Predictions of a model fitted to DFT (not calculations):

## Ra<sub>3</sub>Pd<sub>2</sub>O<sub>7</sub> (I4/mmm, tetragonal)
ML-r²SCAN results
bulk modulus under hydrostatic loading: 105 GPa

## CaYCuS<sub>3</sub> (Pnma, orthorhombic)
ML-r2SCAN+SOC results
linear spin-splitting coefficient for holes: 0.000 eV Å

## Ni<sub>2</sub>MnAl (I4/mmm, tetragonal)
ML-r²SCAN results
smallest principal plasma frequency: 6.2 eV

## Sr9CoPt5O18 (Cmmm)
ML-r2SCAN+U results
density: 7.5 g/cm3

## IrSc<sub>2</sub>Mg<sub>6</sub> (P6/mmm, hexagonal)
ML-r²SCAN results
product of resistivity and mean free path: 15 ×10⁻¹⁶ Ω m²

## CaLiF4 (I41/a)
ML-r²SCAN results
B/G: 3.1

## SrMn<sub>4</sub>Cr<sub>2</sub>O<sub>11</sub> (P-3m1, trigonal)
ML-r2SCAN+U shifted to the HSE06 gap results
index of refraction at 589 nm for light polarized perpendicular to the c-axis: 2.7

## Sc12Zn3Cu (R3m)
ML-r²SCAN results
ρλ along the worst axis: 60 ×10⁻¹⁶ Ω m²